# ML estimates for possibly hypothetical materials

formula	theory	remark	Young's modulus [GPa]
glassy Nb15.1Hf11.8Ta3.3O69.7	ML-r2SCAN+rVV10	a learned potential made the glass	94
glassy GeAsTe (atomic ratio Ge:As:Te = 13:34:53)	ML-r2SCAN+rVV10	a learned potential made the glass	20.4
glassy SiC:H (51 at.% Si, 28 at.% C and 21 at.% H, density 2.199 g/cm³)	ML-r2SCAN+rVV10	a learned potential made the glass	121
glassy GaTeSe (atomic ratio Ga:Te:Se = 11:36:53)	ML-r2SCAN+rVV10	a learned potential made the glass	19.1
glassy SiC1.917N1.25 (density 2.189 g/cm³)	ML-r2SCAN+rVV10	a learned potential made the glass	157
glassy La32.5B5.6Si1.6O60.3	ML-r2SCAN+rVV10	a learned potential made the glass	77
amorphous Ni49Si26Ta25 oxide	ML-r2SCAN+rVV10	a learned potential made the glass	87
glassy Ta21.5Nb5La2.9O70.6	ML-r2SCAN+rVV10	a learned potential made the glass	84
glassy Si16.9Al16.1Mg4.5O62.5	ML-r2SCAN+rVV10	a learned potential made the glass	97
amorphous Mo76Si18Y6 oxide	ML-r2SCAN+rVV10	a learned potential made the glass	43.5
glassy AgGeSbSe (atomic ratio Ag:Ge:Sb:Se = 51:12:16:21)	ML-r2SCAN+rVV10	a learned potential made the glass	41.5
glassy BiBO (atomic ratio Bi:B:O = 26:68:6, density 2.719 g/cm³)	ML-r2SCAN+rVV10	a learned potential made the glass	165
glassy Si18.3Hf12.2Al3.4O66.1	ML-r2SCAN+rVV10	a learned potential made the glass	86
glassy SiC2.333 (density 2.627 g/cm³)	ML-r2SCAN+rVV10	a learned potential made the glass	246
glassy Hf31.7Si1.7O66.7	ML-r2SCAN+rVV10	a learned potential made the glass	148
amorphous Al56Si31Zn8Mg5 oxide	ML-r2SCAN+rVV10	a learned potential made the glass	112
glassy GeSbSe (atomic ratio Ge:Sb:Se = 4:5:91)	ML-r2SCAN+rVV10	a learned potential made the glass	12.5
glassy AlSiSe (atomic ratio Al:Si:Se = 9:40:51)	ML-r2SCAN+rVV10	a learned potential made the glass	32.8
amorphous Ta73Si16Al11 oxide	ML-r2SCAN+rVV10	a learned potential made the glass	85
melt-quenched amorphous ZrPtCuB (atomic ratio Zr:Pt:Cu:B = 60:22:12:6)	ML-DFT-r2SCAN	a learned potential made the glass; the modulus is about 15% above a fully relaxed glass's	85
glassy Ti26.4Ga8.3O65.3	ML-r2SCAN+rVV10	a learned potential made the glass	121
glassy Hf13.7Zr11.3Ti8.3O66.7	ML-r2SCAN+rVV10	a learned potential made the glass	139
glassy La18.6Zr15.7Hf2.2O63.6	ML-r2SCAN+rVV10	a learned potential made the glass	103
glassy La31.2Si5Te2.3O61.5	ML-r2SCAN+rVV10	a learned potential made the glass	75
glassy Si–Sr–Ba–O–N (30 at.% Si, 5.3 at.% Sr, 2.7 at.% Ba, 50.3 at.% O and 11.8 at.% N)	ML-r2SCAN+rVV10	a learned potential made the glass	80
glassy GaGeAsSe (atomic ratio Ga:Ge:As:Se = 33:7:23:37)	ML-r2SCAN+rVV10	a learned potential made the glass	44.2
amorphous Al63Co37 oxide	ML-r2SCAN+rVV10	a learned potential made the glass	144
amorphous In42N29Ge15Ga14 oxide	ML-r2SCAN+rVV10	a learned potential made the glass	85
glassy La29.6Ga10.4O60	ML-r2SCAN+rVV10	a learned potential made the glass	80
glassy La20.4Al15.3Zr3.5O60.7	ML-r2SCAN+rVV10	a learned potential made the glass	94
glassy Si28.7Al4.2Zn1.7O65.4	ML-r2SCAN+rVV10	a learned potential made the glass	69
amorphous Hf60Zn29Nb11 oxide	ML-r2SCAN+rVV10	a learned potential made the glass	127